Estimated by a model fitted to DFT

According to surrogate HSE06, a defect pair of Si replacing Al and Si replacing Al in theta-alumina (remark: shallow levels aren't counted) has a (2+/0) level's depth below the conduction band minimum of 1.11 eV. According to estimated HSE06, a defect pair of a Zn vacancy defect and In replacing Zn in sphalerite zinc telluride (remark: shallow levels aren't counted) has a (1+/0) level's depth below the conduction band minimum of 2.16 eV. At the ML-predicted HSE06 level, a defect pair of a Zr interstitial and Li at an interstitial site in monoclinic zirconia (space group P2_1/c) (remark: shallow levels aren't counted) shows a (0/1-) level's depth below the conduction band minimum of 0.22 eV. According to estimated HSE06, a defect pair of Se replacing O and Ga replacing Si in alpha-quartz silica (remark: shallow levels aren't counted) has a (0/1-) level's depth below the conduction band minimum of 4.61 eV. According to ML-predicted HSE06, a defect pair of Be replacing Hf and As replacing Hf in ordered Hf0.5Zr0.5O2 (space group Pc) (ordered alloy phase) (remark: shallow levels aren't counted) has a (3-/5-) level's depth below the conduction band minimum of 0.55 eV. At the estimated HSE06 level, Cd on La's site next to W on La's site in hexagonal La2O3 (space group P-3m1) (remark: shallow levels aren't counted) shows a (0/1-) level's depth below the conduction band minimum of 0.93 eV. According to ML-predicted HSE06, a defect pair of Zr replacing Si and C replacing N in β-silicon nitride (remark: shallow levels aren't counted) has a (1+/0) level's depth below the conduction band minimum of 4.51 eV. According to ML-HSE06, a defect pair of N replacing O and C replacing O in monoclinic gallium oxide (remark: shallow levels aren't counted) has a (3+/1+) level's depth below the conduction band minimum of 1.55 eV. At the ML-predicted HSE06 level, a defect pair of Fe replacing Si and Be replacing Hf in hafnon (hafnium silicate) (remark: shallow levels aren't counted) shows a (1+/0) level's depth below the conduction band minimum of 6.53 eV. At the surrogate HSE06 level, a defect pair of a Hf vacancy defect and Te replacing O in monoclinic hafnium oxide (space group P2_1/c) (remark: shallow levels aren't counted) shows a (2+/0) level's depth below the conduction band minimum of 3.23 eV. According to estimated HSE06, a defect pair of Sr replacing Si and Sc replacing Zr in ZrSiO4 (zirconium silicate) (space group I4_1/amd) (remark: shallow levels aren't counted) has a (0/1-) level's depth below the conduction band minimum of 5.15 eV.